All results below come from a machine-learned surrogate that estimates what the named method would give; none is a calculation or measurement. Some random noise has been added.

For the interstitial trapping energy for a single Ta interstitial added to a vacancy decorated with four Zn on adjacent substitutional sites in Ge (remark: all defects neutral), the ML-predicted HSE06 value is 2.6 eV.
Our ML-predicted HSE06 estimate of the binding energy (neutral pair relative to its separate neutral parts, positive if bound) for an added Ru atom on top of the layer as a nearest neighbour of one vanadium atom in place of a host W atom in monolayer WSe2 is about 2.12 eV.
The ML-predicted HSE06 value of the neutral-pair binding energy (positive when the pair is more stable than its separate neutral parts) for the first-neighbour pair formed by a single P atom replacing As and S on the As sublattice in zinc-blende AlAs is 0.63 eV.
Density functional theory with ML-predicted r2SCAN puts the dopant segregation energy (best interface site relative to the semiconductor interior, negative if the interface is preferred) for the Sb-on-Si substitution at the plane of contact between LaB6 and Si(111) (remark: an idealized interface) at -0.7 eV.
The ML-predicted r2SCAN number for the impurity-modified work of separation of Ru(0001) bonded to rock salt-type SrO(110) with C at a dose of 1.8e14 cm^-2 in between (remark: not checked against measurements) is 1.1 J/m2.
For a single Cl interstitial at the ZrGe/Ge(110) interface (remark: an idealized interface), we find the ML-predicted r2SCAN bulk-to-interface segregation energy to be -3.3 eV.
The short answer is that the ML-predicted HSE06 pairwise binding energy for the nearest-neighbour pair of the Hf_i defect and an extra F atom between lattice sites in ZrO2 (P21/c) (remark: all defects neutral) is about 4.2 eV.
